B1 LiF(100) on cubic ScNiBi(110) was studied in ML-r2SCAN+rVV10 with HSE06 band edges, where its VBO (LiF relative to ScNiBi) equals -7.1 eV.
polar orthorhombic ZrO2(100) on t-ZrO2(001) was studied in ML-r2SCAN+rVV10 with HSE06 band edges, where its VBO (film relative to the substrate) equals 0.3 eV.
Within ML-r2SCAN+rVV10 with HSE06 band edges, cubic AlP(110) on α-Ge3N4(10-10), coincidence cell 2 is found to have a VBO (AlP relative to Ge3N4) of 0.6 eV.
rhombohedral Bi2Te2Se(0001) on cubic Rb2TeCl6(111) was studied in ML-r2SCAN+rVV10 with HSE06 band edges, where its VBO (Bi2Te2Se relative to Rb2TeCl6) equals 1.3 eV.
Within ML-r2SCAN+rVV10 with HSE06 band edges, Fm-3m BaO(100) on I-4 Cu2ZnSnSe4(100) is found to have a VBO (BaO relative to Cu2ZnSnSe4) of -0.2 eV.
Within ML-r2SCAN+rVV10 with HSE06 band edges, cubic MgSe2(110) on orthorhombic Ba2ZnBi2(110) is found to have a VBO (MgSe2 relative to Ba2ZnBi2) of -2.0 eV.
Within ML-r2SCAN+rVV10 with HSE06 band edges, R-3 MgPSe3(0001) on I-4 Cu2ZnSnS4(001), fit 2 is found to have a VBO (MgPSe3 relative to Cu2ZnSnS4) of -1.6 eV.
Within ML-r2SCAN+rVV10 with HSE06 band edges, R-3m NaHoS2(10-14) on R-3m GeSb2Te4(0001) (remark: 4f levels left out) is found to have a VBO (NaHoS2 relative to GeSb2Te4) of -1.1 eV.
Within ML-r2SCAN+rVV10 with HSE06 band edges, rhombohedral MgTiO3(01-12) on monoclinic As2Te3(100) is found to have a VBO (MgTiO3 relative to As2Te3) of -2.5 eV.
P-4m2 CdZnTe2(112) [zincblende (110)] on Pnma CaSnO3(100), fit 2 was studied in ML-r2SCAN+rVV10 with HSE06 band edges, where its VBO (CdZnTe2 relative to CaSnO3) equals 2.9 eV.
tetragonal GeO2(100) on cubic BaF2(111), coincidence cell 2 was studied in ML-r2SCAN+rVV10 with HSE06 band edges, where its VBO (GeO2 relative to BaF2) equals 1.4 eV.
R3m BaTiO3(11-20) on C2/c Lu2SiO5(20-1) was studied in ML-r2SCAN+rVV10 with HSE06 band edges, where its VBO (BaTiO3 relative to Lu2SiO5) equals 0.1 eV.
Within ML-r2SCAN+rVV10 with HSE06 band edges, P42/mnm TiO2(100) on P-3m1 Mg3Sb2(10-11) is found to have a VBO (TiO2 relative to Mg3Sb2) of -3.3 eV.
t-ZrO2(001) on anosovite-type Ta3N5(001), coincidence cell 2 was studied in ML-r2SCAN+rVV10 with HSE06 band edges, where its VBO (ZrO2 relative to Ta3N5) equals -2.4 eV.
triclinic HfZrO4(110) [baddeleyite (110)] on rhombohedral RbLaO2(10-14), coincidence cell 2 was studied in ML-r2SCAN+rVV10 with HSE06 band edges, where its VBO (HfZrO4 relative to RbLaO2) equals -0.2 eV.
Within ML-r2SCAN+rVV10 with HSE06 band edges, cubic CuCl(110) on monoclinic Ga2Se3(010), coincidence cell 2 is found to have a VBO (CuCl relative to Ga2Se3) of 0.2 eV.
Within ML-r2SCAN+rVV10 with HSE06 band edges, cubic Mg2Si(111) on orthorhombic CaTiO3(001) is found to have a VBO (Mg2Si relative to CaTiO3) of 3.7 eV.
Within ML-r2SCAN+rVV10 with HSE06 band edges, cubic AlAs(110) on inverse perovskite K3AuO(110) is found to have a VBO (AlAs relative to K3AuO) of -1.1 eV.
Within ML-r2SCAN+rVV10 with HSE06 band edges, orthorhombic SrBi2Ta2O9(110) on hexagonal MoSe2(0001) is found to have a VBO (SrBi2Ta2O9 relative to MoSe2) of -1.8 eV.
Within ML-r2SCAN+rVV10 with HSE06 band edges, cubic Na2Se(111) on monoclinic Ta2O5(100) is found to have a VBO (Na2Se relative to Ta2O5) of 3.1 eV.
C2/m Sc2Si2O7(110) on P42/mnm SnO2(100) was studied in ML-r2SCAN+rVV10 with HSE06 band edges, where its VBO (Sc2Si2O7 relative to SnO2) equals 0.1 eV.
cubic SrS(100) on apatite Ca5P3O12F(11-20) was studied in ML-r2SCAN+rVV10 with HSE06 band edges, where its VBO (SrS relative to Ca5P3O12F) equals 2.6 eV.
Within ML-r2SCAN+rVV10 with HSE06 band edges, trigonal SrMg2As2(0001) on orthorhombic AlInN2(010) [wurtzite (10-10)], coincidence cell 3 is found to have a VBO (SrMg2As2 relative to AlInN2) of 1.1 eV.
Within ML-r2SCAN+rVV10 with HSE06 band edges, orthorhombic NdRhO3(100) on 4H-CdBr2(0001) [4H polytype] (remark: 4f levels left out) is found to have a VBO (NdRhO3 relative to CdBr2) of 2.6 eV.
Within ML-r2SCAN+rVV10 with HSE06 band edges, rhombohedral TlBiS2(10-14) on B1 MgO(100), coincidence cell 2 is found to have a VBO (TlBiS2 relative to MgO) of 2.0 eV.
Within ML-r2SCAN+rVV10 with HSE06 band edges, cubic CsBr(110) on cubic BP(100) is found to have a VBO (CsBr relative to BP) of -0.6 eV.
trigonal HfS2(0001) on cubic Cs2SnCl6(111) was studied in ML-r2SCAN+rVV10 with HSE06 band edges, where its VBO (HfS2 relative to Cs2SnCl6) equals 1.1 eV.
Cmc21 Ge2ON2(100) on F-43m AlP(110) was studied in ML-r2SCAN+rVV10 with HSE06 band edges, where its VBO (Ge2ON2 relative to AlP) equals -1.5 eV.
Within ML-r2SCAN+rVV10 with HSE06 band edges, trigonal Pr2O2S(0001) on cubic BaSnO3(100) (remark: 4f levels left out) is found to have a VBO (Pr2O2S relative to BaSnO3) of 1.2 eV.
tetragonal ZnSnAs2(101) on orthorhombic MgTe2O5(001) was studied in ML-r2SCAN+rVV10 with HSE06 band edges, where its VBO (ZnSnAs2 relative to MgTe2O5) equals 1.0 eV.
Within ML-r2SCAN+rVV10 with HSE06 band edges, cubic PbS(111) on cubic NaCl(100) is found to have a VBO (PbS relative to NaCl) of 3.6 eV.
Within ML-r2SCAN+rVV10 with HSE06 band edges, orthorhombic RuGa2(001) on cubic Si(110) is found to have a VBO (RuGa2 relative to Si) of 0.7 eV.